Estimates for ideal, clean interfaces

NdB6(111)/Cu2ZnSiS4(110) interface by estimated r2SCAN+rVV10 (remark: this method failed a lab check: work of separation) → work of separation (WoS) 0.7 J/m^2
P42/mnm Ti2N(210) on P213 CoSi(111) by estimated r2SCAN+rVV10 → work of separation (WoS) 4.41 J/m^2